These calculated values have been blurred a little, so none is exact.

Estimated electron barrier from the first layer into the second for In0.4375Ga0.5625As/InP on InP(001) (approximate HSE06 with spin–orbit coupling): about 0.10 eV.
For the electron barrier from the first layer into the second of MgS0.375Te0.625/CdSe on GaSb(001), approximate HSE06 with spin–orbit coupling yields -1.64 eV.
For the InₓGa₁₋ₓAs (x = 0.375)/AlAs₁₋ₓSbₓ (x = 0.5) heterojunction on InP(001), the approximate HSE06 with spin–orbit coupling electron barrier from the first layer into the second is 0.95 eV.
Going by approximate HSE06 with spin–orbit coupling, the electron barrier from the first layer into the second for In0.3125Ga0.6875As/In0.875Ga0.125P on InP(001) should be about 0.45 eV.
[approximate HSE06 with spin–orbit coupling] The electron barrier from the first layer into the second for the AlP₁₋ₓSbₓ (x = 0.5625)/InₓAl₁₋ₓAs (x = 0.3125) heterojunction on AlAs₀.₆₈₇₅Sb₀.₃₁₂₅(001) is about -0.09 eV.
Density functional theory with approximate HSE06 with spin–orbit coupling puts the electron barrier from the first layer into the second for the GaN/AlₓGa₁₋ₓN (x = 0.125) heterojunction on GaN(101̄0) at about 0.21 eV.
Evaluating the electron barrier from the first layer into the second for the InAs₁₋ₓPₓ (x = 0.625)/InₓAl₁₋ₓAs (x = 0.5) heterojunction on InP(001) with approximate HSE06 with spin–orbit coupling gives 0.5 eV.
Using approximate HSE06 with spin–orbit coupling, we find that the electron barrier from the first layer into the second for Cd0.9375Mg0.0625Se/ZnTe on GaSb(001) is about 1.2 eV.
The electron barrier from the first layer into the second that approximate HSE06 with spin–orbit coupling assigns to the CdTe/CdₓMg₁₋ₓTe (x = 0.8125) heterojunction on Hg₀.₁₂₅Cd₀.₈₇₅Te(001) is about 0.2 eV.
Estimated electron barrier from the first layer into the second for In0.1875Al0.75Ga0.0625N/Al0.3125Ga0.6875N on In0.0625Al0.9375N(0001) (approximate HSE06 with spin–orbit coupling): about 0.2 eV.
The approximate HSE06 with spin–orbit coupling functional places the electron barrier from the first layer into the second for the AlₓGa₁₋ₓSb (x = 0.875)/InAs heterojunction on GaSb(110) at -1.41 eV.
Property: electron barrier from the first layer into the second; system: β-Al0.25In0.25Ga1.5O3/β-Al0.75Ga1.25O3 on β-Al0.75Ga1.25O3(010); approximate dielectric-dependent hybrid with spin–orbit coupling value: 0.80 eV.
Q: What is the approximate HSE06 with spin–orbit coupling electron barrier from the first layer into the second for the Al₀.₅₆₂₅Ga₀.₄₃₇₅As₀.₄₃₇₅P₀.₅₆₂₅/GaAs heterojunction on GaAs(001)? A: 0.15 eV.
Our approximate HSE06 with spin–orbit coupling estimate of the electron barrier from the first layer into the second for the AlₓGa₁₋ₓN (x = 0.375)/GaN heterojunction on GaN(0001) is -0.6 eV.
According to approximate HSE06 with spin–orbit coupling, the electron barrier from the first layer into the second for the AlAs₁₋ₓPₓ (x = 0.1875)/GaAs heterojunction on AlAs₀.₅₆₂₅P₀.₄₃₇₅(001) equals about -0.11 eV.
In the approximate HSE06 with spin–orbit coupling description of the In₀.₇₅Ga₀.₂₅As₀.₁₈₇₅P₀.₈₁₂₅/Zn₀.₆₈₇₅Cd₀.₃₁₂₅Se₀.₇₅Te₀.₂₅ heterojunction on InP(110) (remark: this method failed a lab check: barrier for electrons), the electron barrier from the first layer into the second is about 0.35 eV.
Here the electron barrier from the first layer into the second for the AlAs₁₋ₓPₓ (x = 0.1875)/GaAs₁₋ₓPₓ (x = 0.125) heterojunction on GaAs(001) is given by approximate HSE06 with spin–orbit coupling as about 0.2 eV.
